ML-HSE06 gives PrTlF₄ [No. 62] (remark: 4f levels left out) a predicted band-gap energy of 4.99 eV.

ML-HSE06 gives B₃₆W₅TeO₇₂ [No. 2] a predicted band-gap energy of 4.04 eV.

ML-HSE06 predicts that Ta3NbSe6 [P6322] has a predicted band-gap energy of 0.14 eV.

ML-HSE06 gives SnGaCuSeO₃ [No. 7] a predicted band-gap energy of 0.75 eV.

ML-HSE06 predicts that GaRb₃Sb₂ [No. 72] has a predicted band-gap energy of 1.12 eV.

ML-HSE06 predicts that RbKCsSbSe₄ [No. 121] has a predicted band-gap energy of 2.63 eV.

ML-HSE06 gives Li2CdI4 [P21/m] a predicted band-gap energy of 3.74 eV.

ML-HSE06 predicts that Sn(PF6)F [P1] has a predicted band-gap energy of 6.30 eV.

ML-HSE06 predicts that RhLiF₆ [No. 148] has a predicted band-gap energy of 1.93 eV.

ML-HSE06 gives Cr₇InBi₈O₂₄ [No. 221] a predicted band-gap energy of 2.76 eV.

ML-HSE06 predicts that CdAu₄P₁₂ [No. 19] has a predicted band-gap energy of 1.08 eV.

ML-G0W0 with spin-orbit coupling predicts that Sn₃K₂P₄S₁₄ [No. 11] has a predicted band-gap energy of 3.00 eV.

ML-GW (G0W0@r2SCAN) predicts that Ga₇YN₈ [No. 8] has a predicted band-gap energy of 3.11 eV.

ML-HSE06 gives Ti₂Sr₄B₂O₁₁ [No. 125] a predicted band-gap energy of 3.42 eV.

ML-HSE06 predicts that TcNiO₄ [No. 12] has a predicted band-gap energy of 1.32 eV.

ML-HSE06 gives Rb4Bi2O5 [P21/m] a predicted band-gap energy of 3.66 eV.

ML-HSE06 predicts that CoSbPtO₆ [No. 163] has a predicted band-gap energy of 0.34 eV.

ML-G0W0 with spin-orbit coupling gives Pt₂AlLuO₇ [No. 176] a predicted band-gap energy of 3.82 eV.

ML-HSE06 predicts that BaMnF₄ [No. 88] has a predicted band-gap energy of 5.75 eV.

ML-HSE06 predicts that Ni₄PPd₇PtPb [No. 25] has a predicted band-gap energy of 0.00 eV.

ML-HSE06 predicts that IrNa₄O₄ [No. 26] has a predicted band-gap energy of 2.49 eV.

ML-G0W0 with spin-orbit coupling gives SnTi₃Zr₂Ba₆O₁₈ [No. 164] a predicted band-gap energy of 4.54 eV.

ML-DD-RSH-CAM with spin-orbit coupling predicts that PbSc₂LiNO₇ [No. 215] has a predicted band-gap energy of 4.93 eV.

ML-HSE06 predicts that ordered Te₀.₅SeS₀.₅Ru [No. 31] has a predicted band-gap energy of 1.05 eV.

ML-PBE0 gives Sn₃ZnO₇ [No. 31] a predicted band-gap energy of 3.61 eV.

ML-HSE06 gives Cu₇La₂Ba₄O₁₅ [No. 12] a predicted band-gap energy of 0.00 eV.

ML-HSE06 gives ThAl₂SrO₆ [No. 63] a predicted band-gap energy of 5.78 eV.

ML-DD-RSH-CAM with spin-orbit coupling gives K8Na3Ta2S6F9 [I4/mmm] a predicted band-gap energy of 4.66 eV.

ML-HSE06 gives C₂₆H₃₆B₁₀O₈ [No. 2] a predicted band-gap energy of 4.11 eV.

ML-HSE06 gives K3MgTaBr10 [F-43m] a predicted band-gap energy of 2.50 eV.

ML-HSE06 predicts that TiCu₂O₄ [No. 10] has a predicted band-gap energy of 2.51 eV.

ML-HSE06 predicts that Ca₃Tl₄F₁₀ [No. 139] has a predicted band-gap energy of 5.26 eV.